Estimated by a model fitted to DFT

crystal; method; remark; work of separation [J m⁻²]
cubic Co2MnSi(111)/trigonal HfSe2(0001) interface; ML-r2SCAN+rVV10; this method failed a lab check: work of separation; 1.56
tetragonal ZnGa2Te4(100)/tetragonal CdSnAs2(100) interface; ML-r2SCAN+rVV10; -; 1.14
Hf(0001) in contact with diamond-type C(111); ML-r2SCAN+rVV10; this method failed its lab check; 3.1
P-3m1 Co2AlSi2(0001) on P42/mnm TiO2(110); ML-r2SCAN+rVV10; this method failed a lab check: work of separation; 1.03
hexagonal LiPd(10-10)/cubic TiN(100) interface; ML-r2SCAN+rVV10; -; 1.97
I4/mmm Ba2ZrS4(110) on P63/mmc InSe(0001); ML-r2SCAN+rVV10; -; 0.23
R-3m Pt2Te3(0001) on Cmcm Zr3AlN(010); ML-r2SCAN+rVV10; -; 2.38
cubic Fe(100)/pyrite-type RuTe2(100) interface; ML-r2SCAN+rVV10; this method failed a lab check: work of separation; 1.98
rhombohedral LiCoO2(10-14)/orthorhombic BaMgF4(010) interface; ML-r2SCAN+rVV10; -; 0.86
cubic HfRu(111)/tetragonal PbTiO3(100) interface; ML-r2SCAN+rVV10; this method failed a lab check: work of separation; 2.67
orthorhombic Ag2SeO4(001)/orthorhombic TcP3(100) interface; ML-r2SCAN+rVV10; -; 1.65
Imm2 Cu2SnTe3(010) on Pna21 ZnCl2(100); ML-r2SCAN+rVV10; this method failed a lab check: work of separation; 0.54